We used a machine-learned model to estimate what the named method would give for every value below; these are not calculations or measurements. Some random noise has been added.

At the ML-estimated HSE06 level, the neutral-pair binding energy (positive when the pair is more stable than its separate neutral parts) for the Zr interstitial adjacent to the P-on-O substitution in rutile GeO2 is about 2.71 eV.
Within ML-estimated HSE06, the binding energy (cost of moving the two defects far apart, all species neutral) for bulk hexagonal BN with the Y-on-B substitution sitting right next to the Ru_i defect comes to 2.04 eV.
Based on ML-estimated HSE06, the binding energy for an interstitial Na atom in the first coordination shell of one Nb atom in an interstitial position in zinc-blende GaAs (remark: all defects neutral) is estimated at 1.46 eV.
Question: For a complex of substitutional Mo on the Y site and an interstitial Sc atom at nearest-neighbour separation in Y2O3 (Ia-3), what is the binding energy (separated minus paired, all defects neutral) in ML-estimated HSE06? Answer: 1.9 eV.
Estimated pairwise binding energy for H on the O sublattice adjacent to Si at a site normally held by Y in Y2O3 (remark: all defects neutral) (ML-estimated HSE06): 2.6 eV.
Question: For Fe at a site normally held by Hf and the In_Hf substitutional defect side by side in HfZrO4 (Pc), what is the association energy (energy released on pairing, with all species neutral) in ML-estimated HSE06? Answer: 0.9 eV.
System: a complex of Bi at a site normally held by Ga and vanadium at a site normally held by Ga at nearest-neighbour separation in β-Ga2O3; functional: ML-estimated HSE06; binding energy (separated minus paired, all defects neutral): 1.2 eV.
For the association energy (energy released on pairing, with all species neutral) of GeO2 (P42/mnm) containing one F atom in place of a host O atom and H substituting for O as nearest neighbours, ML-estimated HSE06 yields 1.57 eV.
